All results below come from a machine-learned surrogate that estimates what the named method would give; none is a calculation or measurement. Some random noise has been added.

ML-predicted r2SCAN segregation energy (minimum dopant energy over interface sites minus its energy within the semiconductor) for the O_i defect at the BaSi/Si(001) interface (remark: an idealized interface): about -1.97 eV.
When N substituting for Ge at the interface of NbN on Ge(001) (remark: an idealized interface) is treated with ML-predicted r2SCAN, the segregation energy is -2.2 eV.
If ML-predicted r2SCAN is used for the Se-on-Si substitution at the junction of WGe2 and Si(111) (remark: an idealized interface), the resulting interface segregation energy is -2.3 eV.
With the ML-predicted r2SCAN functional, the interface segregation energy (referenced to the dopant inside the semiconductor, negative if the best interface site attracts it) for As substituting for Ge at the plane of contact between Ni3Si (Cu3Au type) and Ge(110) (remark: an idealized interface) works out to -0.8 eV.
When the B interstitial at the interface that Si(110) forms with In (body-centred tetragonal) (remark: an idealized interface) is treated with ML-predicted r2SCAN, the interfacial segregation energy (energy at the preferred interface site, taking the semiconductor interior as zero) is about -3.1 eV.
This section concerns substitutional Sb on the Si site where W meets Si(111) (remark: an idealized interface), whose bulk-to-interface segregation energy in ML-predicted r2SCAN is about -0.7 eV.
For substitutional Mg placed at the Hf5Ge3-on-Si(111) interface (remark: an idealized interface), the bulk-to-interface segregation energy at the ML-predicted r2SCAN level of theory is about -3.3 eV.
Here the solute segregation energy (energy with the dopant at its preferred interface site less that with it in the semiconductor) for the F_i defect at the interface that Si(001) forms with Hf3Ge2 (remark: an idealized interface) is given by ML-predicted r2SCAN as about -1.84 eV.
As for one S atom in an interstitial position at the Er (hcp)/Si(110) interface (remark: an idealized interface), the best-site segregation energy with ML-predicted r2SCAN comes out at -3.5 eV.
Using ML-predicted r2SCAN, we find that the interfacial segregation energy (energy at the preferred interface site, taking the semiconductor interior as zero) for the Te-on-Si substitution at the interface of HfGe on Si(111) (remark: an idealized interface) is -1.9 eV.
